Estimates, from a fitted model

Columns: ML-estimated elastic constant C33 [GPa]; ML-estimated mean atomic volume [Å^3]; ML-estimated Debye temperature Θ_D [kelvin]; ML-estimated bulk modulus [GPa]
Li0.97Ca0.03C6 85 8.74 650 123
Mg2Ga2Se5 57 23.5 240 41.3
YbCoSi 123 16.37 300 100
YCo2O2C 253 11.39 460 164
Mg0.0284Zn0.0006Hf0.029Al0.942N 346 10.65 870 198
Rh0.2Co0.8 311 11.79 420 191
Rb9Ga3P8O29 68 16.05 320 35.7
Co0.85Rh0.15 334 11.57 430 194
Lu0.9Gd0.1 84 29.4 180 48.1
Sr4SeBr6 (space group P63mc) 51 31.4 190 29.6
Pt0.3Cu0.7O 161 11.07 300 119
Zn0.0029Mg0.0261Hf0.029Al0.942Sb 86 29.0 280 55
CeNiAl3 155 18.41 370 89
YNi2B2Rh 321 11.86 500 196
TbFO 226 13.45 410 140
Mn0.49Zn0.49Mg0.01Ca0.01CO3 135 10.04 510 119
GaAsSe4 41.6 26.7 180 21.8
DyPd2Si2 231 16.73 330 142
RbC 45.8 29.5 160 17.0
Li2La6Cu3PtO15 187 12.58 370 121
In3Si2Ag3Se3S7 65 23.5 210 40.1
corundum-type dicobalt trioxide 394 8.81 650 244
YbAsS4 61 23.3 230 33.7
scandium orthoarsenate 376 11.30 580 175
ErRu2Ge2 221 17.26 290 137
Ti0.95B1.97Au0.05 430 8.63 1100 244
TiRh7 427 13.84 470 254
SrBrCl 56 28.6 210 34.9
YCu2B2C (space group I4/mmm, #139) 245 11.58 450 156
Y(HS)3 59 16.10 310 31.1
Ti2Al0.04Cu0.96N 295 12.31 510 177